Estimates for ideal, clean interfaces

Calculations on orthorhombic TcP₃ (100) with a tetragonal FePd (001) overlayer with ML-estimated r2SCAN+rVV10 (remark: this method failed a lab check: work of separation) yield a work of separation per unit area of 3.9 J m⁻².

Calculations on hexagonal Sr (0001) with a tetragonal Nb₅Ge₃ (211) overlayer with ML-estimated r2SCAN+rVV10 yield a work of separation per unit area of 1.8 J m⁻².

Calculations on orthorhombic MoO₃ (100) with an orthorhombic perovskite NaMgF₃ (001) overlayer with ML-estimated r2SCAN+rVV10 yield a work of separation per unit area of 0.2 J m⁻².

With ML-estimated r2SCAN+rVV10, we obtain for cubic C (111) with a cubic RbCl (100) overlayer a work of separation per unit area of 0.3 J m⁻².